Estimates, from a fitted model

Columns: ML-estimated Debye temperature [kelvins]; ML-estimated Vickers hardness H_V [gigapascals]; ML-estimated thermal conductivity [W/(m K)]; ML-estimated highest phonon frequency [cm⁻¹]
AsB₂W₅ (I4/mcm): 384, 17.3, 18, 564
KWAg₅O₁₁F: 262, 4.25, 1.8, 808
VIn₅Sb (P4/mmm): 166, 1.48, 13, 198
Re₃Ge₆.₇Ga₀.₃: 430, 8.0, 12, 286
La₀.₆Sr₀.₄Pb₃ (R3̄m): 137, 1.02, 12, 132
Ca₈Fe₃P₈: 372, 4.34, 2.4, 389
La₃Bi₄Sn₃ (I4̄3d): 186, 2.47, 6.7, 152
Hf₄Co₄Si₇: 466, 12.7, 9, 463